Estimates, from a fitted model

# ML-estimated lattice constant c [nm]
I4/mcm SmIr9Sn4, 1.072
tetragonal Hf2 Tl4 Y1 (I4/mmm), 0.638
rhombohedral H12 Li3 O10 P1 (R3), 0.859
hexagonal Au2 Ce1 Hf3 (P6/mmm), 0.515
hexagonal Fe6 Sc1 Sn6 (P6/mmm), 0.799
rhombohedral La1 Se8 W6 (R-3), 1.270
tetragonal Au1 Ga3 La1 (I4/mmm), 1.075
trigonal Ca1 Co4 Lu1 O7 (P31c), 0.799